Neural-network predictions (not simulated directly):

K₂MgZn₄S₆ (Ibam)
functional: ML-r2SCAN meta-GGA
ε_s: 10.0

Si₂B₂As₄O₁₃ (Pba2)
functional: ML-HSE06 hybrid DFT
ε_s: 4.59

CaZnSe₂ (R3̄m)
functional: ML-r2SCAN meta-GGA
ε_s: 20.7

bismuth(III) sulfate (Bi₂(SO₄)₃) (P1̄)
functional: ML-r2SCAN meta-GGA
ε_s: 17.4

Nd2NiO4 (P42/ncm)
functional: ML-r2SCAN+U
ε_s: 21.6

Zr3SiO8 (P-43m)
functional: ML-r2SCAN meta-GGA
ε_s: 19.5

cuprous ferrite (CuFeO₂) (R3̄m)
functional: ML-r2SCAN+U, with PBEsol+U's ε∞
ε_s: 17.9

Ba₃SrErAgSe₇ (P2₁2₁2₁)
functional: ML-r2SCAN and r2SCAN+rVV10
ε_s: 16.0

BaPtTeO₆ (P312)
functional: ML-r2SCAN and HSE06
ε_s: 9.0

CuGeF₆ (P1̄)
functional: ML-r2SCAN and HSE06
ε_s: 5.39

Y₂MoO₆ (P4₂/mnm)
functional: ML-r2SCAN meta-GGA
ε_s: 43.3

silicon nitride (Si₃N₄) (P31c)
functional: ML-r2SCAN meta-GGA
ε_s: 7.4

TiSnO₄ (P2/c)
functional: ML-r2SCANh
ε_s: 26.5

CuGaSiSe₄ (F4̄3m)
functional: ML-r2SCAN and r2SCAN+rVV10
ε_s: 10.4

SbP₇Au₈Se₃₂ (P2₁/c)
functional: ML-r2SCAN and r2SCAN+rVV10
ε_s: 10.0

Ca₆Al₂Cr₃Bi₂O₂₀ (P2₁/c)
functional: ML-r2SCAN+U and HSE06
ε_s: 29.9